Within ML-r2SCAN, Cs2SiTe3 (space group C2/m) is found to have a strongest infrared line of 355 cm-1.

O11PSUV (space group P-1) was studied in ML-r2SCAN+D4, where its estimated least direct gap equals 1.59 eV.

Within ML-r2SCAN, ErScAlBO6 (space group Cc) (remark: 4f levels left out) is found to have an estimated least direct gap of 5.12 eV.

A-site-ordered perovskite Cu3NaO12V4 was studied in ML-r2SCAN, where its permittivity at 633 nm (ε2) equals 7.7.

Pd2RuTi3 (space group P4/mmm) was studied in ML-r2SCAN, where its transverse sound speed equals 2.53 km/s.

HfSrSb4 (space group C2221) was studied in ML-r2SCAN, where its interband ε2 (1.5 eV) equals 19.5.

Within ML-r2SCAN, KLiB2C2 (space group P-3m1) is found to have a volume of 10.6 Å³ per atom.

Within ML-r2SCAN, B2GaMg2Rh5 (space group P4/mbm) is found to have an interband ε2 (1.5 eV) of 16.5.

As7Fe16Mg6 (space group Fm-3m) was studied in ML-r2SCAN, where its absorption of a small sphere in water (400 to 700 nm) equals 15.6 μm²/μm³.

Within ML-r2SCAN, Ba3Fe3Ge2Mg3Si6 (space group P-62m) is found to have a resistivity times mean free path along best axis of 33.1 ×10⁻¹⁶ Ω m².

BiBrCa4V (space group I4mm) was studied in ML-r2SCAN, where its r2SCAN gap without the coupling equals 0.43 eV.

Within ML-r2SCAN, HfNiPd2 (space group P4/nmm) is found to have a states at Fermi level with spin-orbit coupling of 0.238 per eV per atom.